{"formula": "monolayer ZrS₂ in contact with Ta₂Se", "xc": "ML-r2SCAN+rVV10", "unrelaxed work of separation W_sep [J m-2]": 0.43}
{"formula": "monoclinic FeAs₃O₉", "sg": "Cc", "case": "evaluated at temperature T = 300 K", "xc": "ML-r2SCAN+U", "lattice thermal conductivity κ_pure of isotopically pure material [W/mK]": 2.18}
{"formula": "cubic BaF₂", "sg": "Fm-3m", "case": "K_Ba defect", "xc": "ML-DD-RSH-CAM", "remark": "further charges may be stable", "(0/−) level relative to the valence band maximum [eV]": 3.71}
{"formula": "amorphous Ni52Si48 oxynitride with 48% N", "xc": "ML-r2SCAN with HSE06's shift", "remark": "a learned potential made the glass; this method failed a lab check", "predicted Tauc gap [eV]": 3.55}
{"formula": "tetragonal Zn₃P₂Se₈", "sg": "P-4n2", "case": "interchange of one P atom and one Se atom, charge: 0", "xc": "ML-r2SCAN meta-GGA", "close anti-site pair energy [eV]": 3.14}
{"formula": "chalcopyrite Ga₀.₅In₀.₅Sb", "case": "interchange of one In atom and one Ga atom, charge: 0", "xc": "ML-r2SCAN+rVV10", "close anti-site pair energy [eV]": 0.01}
{"formula": "monoclinic RbSmGaH₇", "sg": "P2/c", "xc": "ML-r2SCAN meta-GGA", "static dielectric constant ε0": 9.8}
{"formula": "monoclinic TlMnInCl₄", "sg": "P2₁/m", "xc": "ML-r2SCAN+U+rVV10", "E_f [eV/atom]": -1.28}
{"formula": "InGaAs (In content 31.25%)–GaPSb (Sb content 25%) heterointerface, coherently strained to (001)-oriented GaAs", "xc": "ML-HSE06 + SOC", "remark": "this method failed a lab check", "barrier height for electrons going from In₀.₃₁₂₅Ga₀.₆₈₇₅As to GaP₀.₇₅Sb₀.₂₅ [eV]": 0.55}
{"formula": "HfSn2Te4", "sg": "Pnma", "xc": "ML-r2SCAN+rVV10", "shear elastic modulus [GPa]": 15.2}
{"formula": "tetragonal DyRu₂Ge₂", "sg": "I4/mmm", "case": "(211) facet", "xc": "ML-RPBE", "OH adsorption energy (RPBE) [eV]": -0.84}
{"formula": "orthorhombic Hf₂CoCuNi", "sg": "Immm", "xc": "ML-r2SCAN meta-GGA", "bulk modulus [GPa]": 164}
{"formula": "hexagonal C(0001)/orthorhombic AlGaN₂(100) [wurtzite (11-20)] interface", "xc": "ML-r2SCAN+rVV10", "remark": "this method failed a lab check", "work of interfacial separation [J m-2]": 0.38}
{"formula": "low-cristobalite GaPO₄", "case": "(110) facet, from the bulk band edges", "xc": "ML-HSE06 hybrid DFT", "valence band maximum below the vacuum level [eV]": 9.98}
{"formula": "trigonal Nd₂O₃(01-11)/cubic VH₂(111) interface", "xc": "ML-r2SCAN+rVV10", "remark": "this method failed a lab check", "work of interfacial separation [J m-2]": 1.13}
{"formula": "LaYSn3", "sg": "Cmcm", "xc": "ML-r2SCAN meta-GGA", "predicted E_gap [eV]": 0.00}
{"formula": "cubic PbTe", "sg": "Fm-3m", "case": "F_Te defect", "xc": "ML-r2SCAN+rVV10 with HSE06 band edges", "remark": "further charges may be stable", "(+/0) level relative to the valence band maximum [eV]": 0.99}
{"formula": "melt-quenched amorphous W₄₄Ge₁₇Se₃₉", "xc": "ML-r2SCAN+rVV10", "remark": "a learned potential made the glass", "gravimetric density [g/cc]": 10.05}
{"formula": "monolayer GaS in contact with TiN(100)", "xc": "ML-r2SCAN+rVV10 with HSE06 band edges", "remark": "this method failed a lab check", "n-SBH [eV]": 0.23}
{"formula": "tetragonal HfCa(O₂)₂", "sg": "P4/mmm", "xc": "ML-r2SCAN meta-GGA", "r2SCAN electronic dielectric constant": 3.97}
{"formula": "melt-quenched amorphous (SiO₂)₀.₇₉₁(P₂O₅)₀.₀₉₉(WO₃)₀.₁₁", "xc": "ML-r2SCAN with HSE06's shift", "remark": "a learned potential made the glass; this method failed a lab check", "predicted Tauc gap [eV]": 4.91}
{"formula": "amorphous La74Na26 oxide", "xc": "ML-r2SCAN+rVV10", "remark": "a learned potential made the glass", "ΔE_form [eV/atom]": -3.28}
{"formula": "orthorhombic SnVMn", "sg": "Cmcm", "case": "interchange of one Sn atom and one V atom, charge: 0", "xc": "ML-r2SCAN meta-GGA", "close anti-site pair energy [eV]": 1.56}
{"formula": "Ag(111) on top of Ca-terminated CaZrO₃(010)", "xc": "ML-r2SCAN+rVV10", "remark": "this method failed a lab check", "work of separation (WoS) [J m-2]": 0.78}